Formula; Space group; Method; Result
trigonal intermetallic PdRhZn; P-3m1, No. 164; ML-r²SCAN; ε_2^inter(0.75 eV) 55
monoclinic calcium bismuth silver telluride (CaBiAgTe3); P2_1/m, No. 11; ML-r2SCAN+rVV10; vibrational contribution to the free energy at 600 K -251 meV/atom